Estimates, from a fitted model

# ML-estimated volume per atom [Å³ per atom]; ML-estimated Young's modulus E [gigapascals]; ML-estimated melting temperature T_m [K]; ML-estimated enthalpy of formation ΔH_f [eV/atom]; ML-estimated thermal conductivity k [W/(m K)]
C11H8F3OSe = 10.92 13 462 -0.29 2.2
GaH4B6S2NCl4 = 17.41 15 477 -0.61 2.1
SiTi2Y2 = 21.8 120 1765 -0.52 4.5
Zn0.85In0.15 = 16.60 80 645 -0.03 69
Rb14ScGe16 = 35.3 20 842 -0.31 0.61
Na3CrCO2F5 = 12.69 52 890 -2.55 1.3
Cs3SbS3 = 37.4 18 923 -1.16 0.55
BaAgBS3 [P21/c] = 22.0 48 1156 -1.12 0.76